Estimates, from a fitted model

For each compound: ML-estimated electron effective mass [m₀]; ML-estimated average volume per atom [Å³]; ML-estimated Young's modulus [GPa]; ML-estimated band-gap energy [eV]
HgRbP = 0.09 29.6 44.5 0.57
Pb0.21Sn0.79Se = 0.11 27.3 56 0.46
Zn3AlGaO6 = 0.31 10.99 166 3.80
GaAl₂P₃ = 0.36 20.5 126 2.43
Fe₄Ni₉B₂Ga₃O₂₂ = 4.2 9.79 188 2.31
Zn2.89Cd1.11Se4 = 0.13 24.1 65 2.30
DyRb₃SbP = 0.32 38.4 24.4 0.95
FeZn₃AlO₆ = 5.7 10.48 192 2.54
CuI₂ = 1.4 32.1 22.9 1.48
Ga₂GeS₄ = 0.70 22.4 48.4 2.62
IrAsO₄ = 1.4 11.40 165 1.99
Ge3Sb4 = 0.14 27.7 55 0.36
Rb₆Ge₂S₇ (C2/c, #15) = 0.78 31.1 21.3 3.28
Sr₃N₂ = 0.26 22.8 69 0.99
NdAsTe = 0.19 26.5 94 0.61
BiClSe = 0.38 27.4 32.3 1.52